ML-DFT-r2SCAN gives ScAlSiO5 in P-1 a bulk elastic modulus of 182 GPa.